Na3Gd2Lu3B2O9 in P1
functional: ML-r2SCAN meta-GGA
below-bandgap Fresnel reflectance: 0.135

ZrNbTe3 in C2/m, monoclinic
functional: ML-r²SCAN+rVV10
B: 49 GPa

Hf11Ta2BTe3C9 in P63/mcm, hexagonal
functional: ML-r2SCAN meta-GGA
wavelength of the dip in reflectivity: 422 nm

K3Ca(CO3)(VO4) in P21/m
functional: ML-r²SCAN+SOC
k-linear conduction-band spin-splitting coefficient: 0.0000 eV Å

HfZr2C3 in P-3m1, trigonal
functional: ML-r2SCAN meta-GGA
mass-specific isochoric heat capacity at 298 K: 0.282 kJ/(kg K)

CaCo(SeO4)2 in R-3, rhombohedral
functional: ML-r²SCAN+U
elastic anisotropy index Aᵁ: 0.93

BaLaPt2 in R-3m, rhombohedral
functional: ML-r2SCAN meta-GGA
Pugh's ductility index (B/G): 2.69

Pb2SeS in R3m, rhombohedral, neutral V_Pb defect, Pb-rich limit
functional: ML-r²SCAN+rVV10
unrelaxed formation energy E_f: 1.94 eV